Estimated by a model fitted to DFT

Task: estimate the estimated HSE06 result for a nearest-neighbor pair of a Na atom at an interstitial site and substitutional Se on the O sublattice in rutile SnO2 (remark: shallow levels aren't counted).
Answer: energy of the +3/+1 transition above the valence band top 0.71 eV

Q: What does ML-estimated HSE06 give for Ta on Al's site next to interstitial H in alpha-Al2O3 (R-3c) (remark: shallow levels aren't counted)?
A: The ε(+1/0) − E_V is 5.14 eV.

Q: What does ML-HSE06 give for a complex of barium in place of one indium atom and substitutional magnesium on the indium sublattice in zinc-blende InP (F-43m)?
A: The pair binding energy for a Fermi level at the conduction band's bottom is -0.18 eV.

Q: What does estimated HSE06 give for In on B's site next to Mo on B's site in cubic BAs (F-43m) (remark: shallow levels aren't counted)?
A: The CBM-referenced depth of ε(+2/+1) is 1.33 eV.

Task: estimate the estimated HSE06 result for Nb at a site normally held by Si next to a single La atom replacing Si in zircon, ZrSiO4.
Answer: binding energy (positive if they attract) (La_Si(0) + Nb_Si(+1) → La_Si–Nb_Si(+1)) 0.31 eV

Task: estimate the ML-HSE06 result for the Si_Hf substitutional defect paired with Li occupying one Hf site at nearest-neighbour distance in monoclinic HfO2 (P21/c).
Answer: binding energy for all-neutral constituents 1.25 eV

Q: What does surrogate HSE06 give for Hf substituting for Si and the As-on-Si substitution side by side in low quartz (SiO2)?
A: The reaction energy gain for As_Si(+1) + Hf_Si(0) → As_Si–Hf_Si(+1) is 0.26 eV.

Q: What does ML-estimated HSE06 give for the Te-on-Ge substitution in the first coordination shell of Te occupying one Ge site in diamond-cubic Ge (Fd-3m)?
A: The neutral-state association energy is -0.13 eV.

Q: What does estimated HSE06 give for substitutional La on the In site paired with a vacancy left by a missing O atom at nearest-neighbour distance in bixbyite In2O3?
A: The energy gain upon La_In(0) + v_O(+2) → La_In–v_O(+2) is 0.1 eV.

Task: estimate the ML-predicted r2SCAN result for Mg_int^0 in Y2O3 (Ia-3) (bixbyite).
Answer: activation energy for migration 1.01 eV

Task: estimate the estimated HSE06 result for Y replacing a Ga atom paired with Zn replacing a Ga atom in hexagonal GaN.
Answer: binding energy (positive if they attract) (Fermi level at the valence band's top) 0.12 eV

Q: What does ML-estimated HSE06 give for the Cu interstitial paired with substitutional Au on the C site at nearest-neighbour distance in diamond?
A: The complex binding energy with E_F at mid-gap is 3.36 eV.